Within ML-r2SCAN+rVV10, a-Sb–Te–Se (18 at.% Sb, 61 at.% Te and 21 at.% Se) (remark: a learned potential made the glass) is found to have a Young's modulus E of 19.7 GPa.